Every entry in this file is a machine-learned estimate of what the listed functional would return, not a calculated or measured result. Some random noise has been added.

Turning to antimony on the Si sublattice at the boundary between Si(111) and a film of TiAl (remark: an idealized interface), the estimated r²SCAN interfacial dopant segregation energy amounts to -0.8 eV.
Note that the estimated r²SCAN interface segregation energy (lowest-energy interface site minus semiconductor bulk site) for the hydrogen interstitial at the Ge(111) face beneath a layer of W (remark: an idealized interface) is -1.2 eV.
Result for the dopant-decorated vacancy B3SbV in diamond-cubic Ge (Fd-3m), estimated HSE06 level, cluster binding energy (isolated neutral vacancy and dopants minus the neutral cluster): 2.3 eV.
The predicted total binding energy (fully separated minus clustered, neutral charge states throughout) for a complex of one vacancy and one B and three Ga on adjoining lattice sites in elemental silicon (Si), using estimated HSE06, is 4.3 eV.
At the estimated r²SCAN level, the interfacial segregation energy (energy at the preferred interface site, taking the semiconductor interior as zero) for ScPt on Si(111) with a single beryllium atom replacing Si at the interface (remark: an idealized interface) is -1.6 eV.
Evaluating the relaxed film-substrate work of separation for Mo(110) in contact with TiO2-terminated SrTiO3(001) across an interface containing an amount of boron equivalent to 3/4 ML (remark: this method failed a lab check: a work of adhesion's change between two substrates) with estimated r²SCAN+rVV10 gives 2.3 J/m².
Applied to a substitutional magnesium atom at the interface of Si(110) with an overlayer of Ti3Pd5 (relaxed from COD 1522190) (remark: an idealized interface), estimated r²SCAN gives the segregation energy per dopant atom as about -2.49 eV.
For the relaxed work of separation (cost per unit area of detaching the film, with the impurity on the more favourable face) of the Ir(111)/CaWO4(001) stack with boron at 11.0 atoms per nm² between the layers (remark: not checked against measurements), estimated r²SCAN yields about 1.0 J/m².
